ML-r2SCAN gives Na15CdIn4O9F11 in Pm an electronic permittivity by r2SCAN of 2.73.
ML-HSE06 gives BaCu3InS4 in Ama2 an electronic permittivity of 6.15.
ML-HSE06 predicts that Sr5Nb2O10 in C2 has an electronic permittivity of 3.51.
ML-HSE06 gives ScTmWS6 in P42nm an electronic permittivity of 8.3.
ML-r2SCAN and r2SCAN+rVV10 gives Fr6La2TbCl15 in P21 an electronic permittivity of 2.76.
ML-HSE06, on the structure from r2SCAN+U predicts that K2Ti5O11 in C2 has an electronic permittivity of 4.21.
ML-r2SCAN and r2SCAN+rVV10 predicts that Tl2TeSeS in P21/m has an electronic permittivity of 13.3.
ML-HSE06 gives TiRhAs in Cm an electronic permittivity of 16.8.
ML-r2SCANh predicts that ordered Sc0.125Al0.875N in P21/c has an electronic permittivity of 4.40.
ML-HSE06 predicts that Ba5CaDy8Zn3O21 in I4/m has an electronic permittivity of 3.89.
ML-r2SCAN gives SrHgS2 in Pnna an electronic permittivity by r2SCAN of 5.28.
ML-PBE0 gives Sr2TiSiO6 in P21/m an electronic permittivity of 3.79.
ML-r2SCAN gives RbCa12Si4O18(SO4)2F in P-1 an electronic permittivity of 2.83.
ML-HSE06, on the structure from r2SCAN+U gives Ag3Cr(PO4)2 in C2/m an electronic permittivity of 3.72.
ML-HSE06 gives TiPtAl2 in F-43m an electronic permittivity of 23.3.
ML-r2SCAN predicts that CuSn2InS4 in Pmn21 has an electronic permittivity by r2SCAN of 9.5.
ML-r2SCAN and r2SCAN+rVV10 gives Ho4AgH3O8 in P42/mmc an electronic permittivity of 3.87.
ML-HSE06 gives Mg2TiSnO6 in R3 an electronic permittivity of 3.98.
ML-r2SCAN gives zinc metaborate in I-4 an electronic permittivity by r2SCAN of 3.17.
ML-r2SCAN gives LiY(CO3)2 in P4/mmm an electronic permittivity of 2.86.
ML-HSE06 predicts that Ca2UZnNO8 in P21/c has an electronic permittivity of 3.61.
ML-r2SCAN gives GdAl3O6 in P42/mcm an electronic permittivity of 3.53.
ML-r2SCAN predicts that TiGeO4 in Pmmm has an electronic permittivity of 5.52.
ML-HSE06 predicts that BeInAlTe4 in I-4 has an electronic permittivity of 7.72.
ML-r2SCAN+U and HSE06 gives Ba3Ni13Pb2F36 in P-1 an electronic permittivity of 2.58.
ML-r2SCAN predicts that Li2CaO2 in P63/mmc has an electronic permittivity of 3.11.
ML-HSE06 predicts that La3YIn4O12 in P-1 has an electronic permittivity of 4.14.
ML-r2SCAN and r2SCAN+rVV10 gives Rb3Bi2SbTe6 in Imm2 an electronic permittivity of 11.6.
ML-HSEsol gives Ba2CaO2I2 in C2/m an electronic permittivity of 3.68.
ML-r2SCAN predicts that Ba2YPuO6 in C2/m has an electronic permittivity of 4.52.
ML-HSE06 gives ordered Rb0.5Li0.5YF4 in Cmcm an electronic permittivity of 2.11.
ML-r2SCAN predicts that AsPIr2F2 in R-3m has an electronic permittivity of 11.2.